About these data: all values are estimated by a machine-learned model of the named method and are neither calculated nor measured. Some random noise has been added.

Surrogate HSE06 predicts the pair binding energy (neutral charge states, negative if unbound) for one Fe atom in place of a host Zr atom with an extra S atom between lattice sites as its nearest neighbour in zircon, ZrSiO4 to be about 4.0 eV.
The surrogate HSE06 number for the neutral-state binding energy of the centre in wurtzite ZnO resulting from the capture of a single O interstitial by an empty O lattice site is about 5.31 eV.
The surrogate HSE06 data give the neutral binding energy (referenced to the two isolated neutral defects, positive if pairing is favoured) for a vacancy left by a missing O atom and substitutional N on the O site side by side in tetragonal SrTiO3 as about 2.2 eV.
For one Fe atom in place of a host Hf atom adjacent to F on the O sublattice in polar orthorhombic HfO2, the pairing energy (isolated neutral defects minus neutral pair, positive if bound) expected from surrogate HSE06 is about 5.7 eV.
Question: For an interstitial Ru atom trapped at the V_Zr defect in ZrO2 (P21/c), what is the binding energy (energy released when two neutral defects form a neutral pair) in surrogate HSE06? Answer: 9.6 eV.
The surrogate HSE06 value of the neutral-pair binding energy for the first-neighbour pair formed by H substituting for O and a single Te atom replacing O in GeO2 (P42/mnm) is about 0.3 eV.
For a single H interstitial adjacent to one Ag atom in an interstitial position in SiC (F-43m), the pair binding energy (neutral charge states, negative if unbound) expected from surrogate HSE06 is 2.2 eV.
With exchange and correlation described by surrogate HSE06, the neutral complex binding energy for the product of the Zn adatom falling into the S monovacancy in monolayer WS2 is 2.85 eV.
Going by surrogate HSE06, the pair binding energy (neutral charge states, negative if unbound) for substitutional P on the N site as a nearest neighbour of a single As atom replacing N in GaN (P63mc) should be about 0.1 eV.
As for bixbyite In2O3 with one Na atom in an interstitial position sitting right next to the Ag_i defect, the neutral-pair binding energy with surrogate HSE06 comes out at 0.5 eV.
In surrogate HSE06, the neutral complex binding energy associated with a complex of one B atom in an interstitial position and substitutional As on the N site at nearest-neighbour separation in wurtzite GaN is about 0.36 eV.
For interstitial Pd paired with a vacant Cd site at nearest-neighbour distance in zinc-blende CdTe (remark: all defects neutral), the pair binding energy at the surrogate HSE06 level of theory is about 2.11 eV.
